Machine-learning estimates for materials that may not exist:

1. Ba2SrCu2 [Fd-3m], (100) surface: ML-r2SCAN work function Φ 2.46 eV
2. InP0.9375As0.0625/Al0.25Ga0.75As0.3125Sb0.6875 heterojunction, coherently strained to (001)-oriented GaSb: ML-HSE06 with spin–orbit coupling (remark: this method failed a lab check) conduction band offset of Al0.25Ga0.75As0.3125Sb0.6875 with respect to InAs0.0625P0.9375 0.36 eV
3. Ag2MgGeO4 [I-4, No. 82], N_{O} defect: ML-HSE06 (remark: further charges may be stable) (0/-) charge transition level above the VBM 1.73 eV
4. VB/GaSb(110) interface: ML-r²SCAN with HSE06 band edges (remark: this method failed a lab check) Schottky barrier height for electrons 0.25 eV
5. bilayer WCd2Se4: ML-r²SCAN+rVV10 (remark: this method failed a lab check) separation energy per unit area 0.325 J/m^2
6. Sr2LaY3Sn2O12 [P-1]: ML-HSE06 predicted band-gap energy 5.49 eV
7. Ti4Rh3Pd [Pmma, No. 51]: ML-r2SCAN modulus of rigidity (G) 46.8 GPa
8. Sr8Zn4Ta3SbO20F4 [P1, No. 1], (10-1) face: ML-r²SCAN+rVV10 γ_surf 1.28 J/m^2